Estimates for ideal, clean interfaces

W (100) (Pm-3n)/ScNbO4 (110) (P2/c) interface by surrogate r2SCAN+rVV10 (remark: this method failed a lab check: work of separation) -> separation work 2.4 J/m^2
FeNi3 (100) (Pm-3m)/BaMg2Bi2 (0001) (P-3m1) interface by surrogate r2SCAN+rVV10 (remark: this method failed a lab check: work of separation) -> separation work 1.84 J/m^2